Estimated by a model fitted to DFT

crystal  functional  remark  result
Ti₃AlC(110) (Pm3̄m)/HfO₂(110) (Pca2₁) stack  ML-estimated r2SCAN+rVV10  this method failed a lab check: work of separation  interface separation energy 3 J/m2
HfSi₂(021) (Cmcm)/BaSrTi₂O₆(100) (I4mm) [perovskite (110)] stack  ML-estimated r2SCAN+rVV10  this method failed a lab check: work of separation  interface separation energy 1.2 J/m2
ZnAs₂(100) (P2₁/c)/Cu₃VS₄(110) (P4̄3m) stack  ML-estimated r2SCAN+rVV10  -  interface separation energy 0.8 J/m2
IrO₂(100) (P4₂/mnm)/Ti₂GaC(0001) (P6₃/mmc) stack  ML-estimated r2SCAN+rVV10  -  interface separation energy 6.1 J/m2
Fm-3m Co2MnSn(100) on P4/nmm BaZrN2(001)  ML-estimated r2SCAN+rVV10  this method failed a lab check: work of separation  interface separation energy 1.5 J/m2
VNi₃(112) (I4/mmm)/TaS₂(0001) (P6₃/mmc) stack  ML-estimated r2SCAN+rVV10  -  interface separation energy 2.2 J/m2
BaMoO₃(100) (Pm3̄m)/LaP(100) (Fm3̄m) stack  ML-estimated r2SCAN+rVV10  this method failed a lab check: work of separation  interface separation energy 1.4 J/m2
PtGe(001) (Pnma)/Co₂FeGa(100) (Fm3̄m) stack  ML-estimated r2SCAN+rVV10  -  interface separation energy 3 J/m2
GdScO₃(110) (Pnma)/ScAl₃N₄(010) (Cm) [wurtzite (11-20)] stack  ML-estimated r2SCAN+rVV10  -  interface separation energy 2.5 J/m2
HoTl(111) (Pm3̄m)/K₃Sb(0001) (P6₃/mmc) stack  ML-estimated r2SCAN+rVV10  this method failed a lab check: work of separation  interface separation energy 0.8 J/m2
TaMoN(001) (P4/nmm)/Y₂C(0001) (R3̄m) stack  ML-estimated r2SCAN+rVV10  -  interface separation energy 2.4 J/m2
MoO₂(100) (P4₂/mnm)/RbHoSe₂(0001) (R3̄m) stack  ML-estimated r2SCAN+rVV10  this method failed a lab check: work of separation  interface separation energy 0.3 J/m2
Pd₃Sn(110) (Pm3̄m)/Rh(110) (Fm3̄m) stack  ML-estimated r2SCAN+rVV10  -  interface separation energy 3.4 J/m2
FeAl₃Si₂(001) (Pbcn)/Sr₂ZnN₂(001) (I4/mmm) stack  ML-estimated r2SCAN+rVV10  this method failed a lab check: work of separation  interface separation energy 1.7 J/m2
PdAs₂(100) (Pa3̄)/LaOBr(001) (P4/nmm) stack  ML-estimated r2SCAN+rVV10  this method failed a lab check: work of separation  interface separation energy 0.5 J/m2
HfN(100) (Fm3̄m)/Ta₂B(001) (I4/mcm) stack  ML-estimated r2SCAN+rVV10  -  interface separation energy 2.9 J/m2
InAs(110) (F4̄3m)/GaN(100) (F4̄3m) stack  ML-estimated r2SCAN+rVV10  -  interface separation energy 2.1 J/m2
Pm-3m NbRh3(100) on P63/m Nb3S4(10-10)  ML-estimated r2SCAN+rVV10  -  interface separation energy 2.3 J/m2
Co₂FeGa(100) (Fm3̄m)/ScSb(100) (Fm3̄m) stack  ML-estimated r2SCAN+rVV10  -  interface separation energy 3.2 J/m2
NaLuS₂(101̄4) (R3̄m)/NaCl(100) (Fm3̄m) stack  ML-estimated r2SCAN+rVV10  -  interface separation energy 0.8 J/m2
Ag(111) (Fm3̄m)/InGaAs₂(112) (P4̄m2) [zincblende (110)] stack  ML-estimated r2SCAN+rVV10  this method failed a lab check: work of separation  interface separation energy 1.1 J/m2
MoSi₂(101) (I4/mmm)/CuS(0001) (P6₃/mmc) stack  ML-estimated r2SCAN+rVV10  -  interface separation energy 1.9 J/m2
WSi₂(101) (I4/mmm)/Na(100) (Im3̄m) stack  ML-estimated r2SCAN+rVV10  -  interface separation energy 1.5 J/m2
Pm-3m LaMg(110) on P63/mmc MoSe2(0001)  ML-estimated r2SCAN+rVV10  this method failed a lab check: work of separation  interface separation energy 1 J/m2
Pnma LaYO3(001) on Pnma LaLuO3(100)  ML-estimated r2SCAN+rVV10  -  interface separation energy 2.5 J/m2
Cu₂SnTe₃(010) (Imm2)/PbSe(110) (Fm3̄m) stack  ML-estimated r2SCAN+rVV10  this method failed a lab check: work of separation  interface separation energy 0.7 J/m2
Sc(0001)/Al-terminated Nb₂AlC(0001) interface  ML-estimated r2SCAN+rVV10  this method has passed no lab check, and failed one on pairs that react  work of interfacial separation per unit area 3.3 J/m2
Al₂O₃(011̄2) (R3̄c)/MgSb₂O₆(101) (P4₂/mnm) stack  ML-estimated r2SCAN+rVV10  -  interface separation energy 1.5 J/m2
Ir(111) (Fm3̄m)/BeTe(100) (F4̄3m) stack  ML-estimated r2SCAN+rVV10  this method failed a lab check: work of separation  interface separation energy 2.3 J/m2
Fm-3m LuS(100) on R-3m LaCuO2(01-12)  ML-estimated r2SCAN+rVV10  this method failed a lab check: work of separation  interface separation energy 1.3 J/m2
MgI₂(011̄1) (P3̄m1)/SrAl₄O₇(110) (C2/c) stack  ML-estimated r2SCAN+rVV10  -  interface separation energy 0.9 J/m2
Hf(0001) on NbB(111) (CrB structure)  ML-estimated r2SCAN+rVV10  this method has passed no lab check, and failed one on pairs that react  work of interfacial separation per unit area 4.7 J/m2